# Predictions of a model fitted to DFT for materials that may not exist (not calculations)

formula  space group  functional  bulk elastic modulus [GPa]
FeNiGa4  P4/mmm  ML-r2SCAN+rVV10  115
Ba4Sr4Ti3O  Pmm2  ML-r2SCAN+rVV10  15.8
Ta2CrCo3  R-3m  ML-r2SCAN meta-GGA  214
SrHf5Zr5Al  P-62m  ML-r2SCAN meta-GGA  81
CaHf4O9  P4/n  ML-r2SCAN+U+rVV10  169
Mg2Ga2O7  Fd-3m  ML-r2SCAN meta-GGA  183
As2SeS2  C2/m  ML-r2SCAN meta-GGA  18.4
Zn20Se13  P-1  ML-r2SCAN+rVV10  49.1
Y5ScCu4  P4/mmm  ML-r2SCAN meta-GGA  65
Zr6AsS4  P-62m  ML-r2SCAN meta-GGA  135
Ti5Os8Ge3  Pm-3m  ML-r2SCAN meta-GGA  279
Li6TaNbS8  P-4m2  ML-r2SCAN meta-GGA  16.2